We used a machine-learned model to estimate what the named method would give for every value below; these are not calculations or measurements. Some random noise has been added.

[ML-estimated r2SCAN meta-GGA] The best-site segregation energy (interface minus semiconductor interior) for iron at an interstitial site at the Ge(100) face beneath a layer of MoSi₂ (remark: an idealized interface) is about -2.77 eV.
Note on one titanium atom in an interstitial position at the Si(100) face beneath a layer of a-Zr₀.₇La₀.₃O₁.₈₅ (remark: an idealized interface; a learned potential made the glass): segregation energy per atom (most stable interface position minus a position inside the semiconductor) with ML-estimated r2SCAN meta-GGA is about -1.22 eV.
For reference, the ML-estimated r2SCAN meta-GGA bulk-to-interface segregation energy for Ni₃Ge on Si(110) with substitutional beryllium on the Si site at the interface (remark: an idealized interface) is -1.8 eV.
For reference, the ML-estimated r2SCAN meta-GGA interface segregation energy (lowest-energy interface site minus semiconductor bulk site) for the NbSi₂/Ge(110) heterointerface hosting the ruthenium interstitial (remark: an idealized interface) is about -2.9 eV.
When one vanadium atom in an interstitial position at the interface of a-Ti₀.₈B₀.₂O₁.₆₃N₀.₁₈ on SiGe(100) (remark: an idealized interface; a learned potential made the glass) is treated with ML-estimated r2SCAN meta-GGA, the segregation energy (final minus initial energy as the dopant leaves the semiconductor interior for the best interface site) is -1.9 eV.
In the ML-estimated r2SCAN meta-GGA description of a substitutional boron atom located at the Si(111)/TiB₂ boundary (remark: an idealized interface), the segregation energy (minimum dopant energy over interface sites minus its energy within the semiconductor) is -0.2 eV.
What does ML-estimated r2SCAN meta-GGA give for the interface segregation energy of selenium on a host lattice site located at the Si(100)/a-Hf₀.₆Mg₀.₄O₁.₆ boundary (remark: an idealized interface; a learned potential made the glass)? -1.03 eV.
The table lists the ML-estimated r2SCAN meta-GGA segregation energy per atom (most stable interface position minus a position inside the semiconductor) for bismuth substituting for Si located at the Si(111)/W boundary (remark: an idealized interface) as about -0.4 eV.
We report the ML-estimated r2SCAN meta-GGA best-site segregation energy (interface minus semiconductor interior) for NiGe (MnP type) on Si(100) with carbon at a site normally held by Si at the interface (remark: an idealized interface) as about -0.84 eV.
